Formula & Space group & Method & Interband imaginary permittivity ε″ at 1 eV \\
\hline
Zr₄GeC₂S & P6̄m2 & ML-r²SCAN & 30.8 \\